Estimated by a model fitted to DFT

ML-predicted HSE06 gives substitutional Al on the Si sublattice next to a F_Si substitution in silicon (remark: shallow levels aren't counted) a transition level above valence band (+2/+1) of 0.41 eV. estimated HSE06 gives the 1NN complex of substitutional Sc on the Ga site with Zr on the Ga sublattice in cubic GaAs a pair binding energy at total charge +1 of 0.03 eV. estimated HSE06 predicts that the 1NN complex of Y substituting for Hf with a single Hf vacancy in HfZrO4 (Pc) (an ordered alloy) has a pair binding energy at total charge -5 of -0.45 eV. estimated HSE06 gives a Ga interstitial beside P replacing a Ga atom in wurtzite GaN a binding energy of the +5 complex of -2.37 eV. ML-estimated HSE06 predicts that a nitrogen atom occupying an oxygen site paired with a nitrogen atom at an interstitial site in monoclinic HfO2 (P21/c) has a binding energy (positive if they attract) (between neutral defects) of 2.47 eV. estimated HSE06 predicts that O on the S site beside substitutional As on the S sublattice in bulk 2H-WS2 has a reaction energy gain for As_S(0) + O_S(0) → As_S–O_S(0) of 0.03 eV. ML-estimated HSE06 predicts that the Be_Zn-Se_O pair in zincite (ZnO) has a fixed-charge binding energy (q = +4) of 0.82 eV. ML-HSE06 predicts that Ta on Zr's site next to interstitial Li in monoclinic ZrO2 has a fixed-charge binding energy (q = 0) of 0.31 eV. ML-predicted HSE06 predicts that the first-neighbour pair formed by substitutional P on the O site and the As_Si substitutional defect in α-quartz SiO2 has a binding energy (positive if they attract) (As_Si(+1) + P_O(+1) → As_Si–P_O(+2)) of 0.43 eV. surrogate HSE06 predicts that the Ga_Si-N_i complex in 4H-SiC (P63mc) has a binding energy (positive if they attract) (Fermi level at mid-gap) of 0.25 eV. ML-predicted r2SCAN predicts that Se_S–V_S pair [0] in zinc-blende ZnS has a kinetic barrier to long-range diffusion of 2.63 eV. ML-estimated HSE06 predicts that a Hf_Al substitution next to lithium on the aluminum site in α-Al2O3 (R-3c) has a Fermi-level-dependent binding energy at mid-gap of 1.34 eV. ML-predicted HSE06 gives Ga_int with charge +3 in LaAlO3 (rhombohedral) a migration barrier of 0.88 eV. ML-HSE06 gives an Y dopant on a Be site paired with interstitial vanadium in wurtzite BeO (P6₃mc) a complex binding energy (energy cost of separating the pair) for Y_Be¹⁺ + vanadiumᵢ²⁺ -> (Y_Be-vanadiumᵢ)³⁺ of -1.1 eV. ML-predicted HSE06 predicts that carbon substituting for cadmium paired with tin at a cadmium site in zinc-blende CdTe has an energy released by the reaction C_Cd(+2) + Sn_Cd(0) → C_Cd–Sn_Cd(+2) of 0.54 eV. surrogate HSE06 predicts that an Y atom occupying a Si site beside P on the O site in orthorhombic Si2N2O (remark: shallow levels aren't counted) has a ε(+4/+3) − E_V of 0.46 eV. ML-predicted HSE06 gives B on the Al site paired with substitutional Re on the Al sublattice in wurtzite AlN an equilibrium binding energy at mid-gap of 0.3 eV. ML-HSE06 predicts that Cl at an O site beside C on the O site in bixbyite In2O3 (Ia-3) (remark: shallow levels aren't counted) has a ε(+7/+5) measured down from the conduction band edge of 1.6 eV. ML-predicted HSE06 predicts that the nearest-neighbour pair of a single Be interstitial and the Si_Ge substitutional defect in diamond-cubic Ge has a binding energy when E_F lies at the conduction band's bottom of 0.26 eV. ML-predicted r2SCAN gives vacancy-mediated Fe diffusion in ZnSe (F-43m) (zinc-blende, on Zn's site, paired with a vacancy of Zn, charge -3) a rate-limiting migration barrier of 1.29 eV. ML-HSE06 gives one N atom in place of a host Ge atom next to Pd occupying one Ge site in SiGe, ordered as zinc blende (the real alloy is random) a binding energy of the complex formed via N_Ge(0) + Pd_Ge(-1) → N_Ge–Pd_Ge(-1) of 0.7 eV. ML-estimated r2SCAN predicts that vacancy-mediated arsenic diffusion in La2O3 (P-3m1) (hexagonal, on O's site, paired with a vacancy of O, charge -1) has a migration barrier of 2.77 eV. ML-HSE06 gives a Mn_i interstitial beside Ge on the B site in c-BN a binding energy at E_F = the conduction band's bottom of 1.46 eV. ML-predicted HSE06 gives the nearest-neighbour configuration of F on the Sb sublattice and F occupying one Sb site in zinc-blende GaSb a neutral complex dissociation energy of 1.16 eV. surrogate HSE06 gives C on Ga's site next to Re on Ga's site in β-Ga2O3 an energy lowering upon pairing, C_Ga(+1) + Re_Ga(+3) → C_Ga–Re_Ga(+4) of -0.04 eV. ML-HSE06 predicts that a nearest-neighbor pair of a V_C vacancy and substitutional boron on the carbon sublattice in diamond (remark: shallow levels aren't counted) has a E(-2/-3) − E_VBM of 4.78 eV. ML-estimated r2SCAN predicts that diffusing Au interstitials, q = +1 in GaP (zinc-blende) has a kinetic barrier to long-range diffusion of 0.52 eV. surrogate HSE06 predicts that a nearest-neighbor pair of a Na_i interstitial and the arsenic vacancy in cubic BAs (F-43m) (remark: shallow levels aren't counted) has a location of ε(+1/0) above the valence band edge of 0.58 eV. estimated r2SCAN predicts that interstitial As diffusion in Y3Al5O12 (Ia-3d) (garnet, charge +1) has an activation energy for migration of 0.74 eV. ML-estimated HSE06 gives I substituting for S and Sr on the Mo sublattice on neighbouring sites in 2H-MoS2 a binding energy for all-neutral constituents of 1.82 eV. ML-predicted HSE06 predicts that a nearest-neighbor pair of Ga in place of one In atom and Be at an In site in ZB InP has a binding energy (positive if they attract) (Be_In(-1) + Ga_In(0) → Be_In–Ga_In(-1)) of -0.06 eV. ML-estimated HSE06 predicts that the 1NN complex of the Ga-on-Sr substitution with substitutional Al on the Ti site in tetragonal SrTiO3 (I4/mcm) has a reaction energy gain for Al_Ti(+1) + Ga_Sr(+1) → Al_Ti–Ga_Sr(+2) of 0.25 eV.